Estimated by a model fitted to DFT

formula  method  ideal work of separation (W_sep) [J m-2]
Pm-3m ZrRu(100) on I4/mcm Ir3Si(001)  estimated r2SCAN+rVV10  5.51
Ni (100)/Mo2C (111) interface  estimated r2SCAN+rVV10  4.31